Surrogate-model predictions

Within surrogate DFT-r2SCAN, migration of the P_O–V_O pair in α-quartz O2Si in No. 154 (+1 charge state) is found to have a migration barrier of 3.96 eV.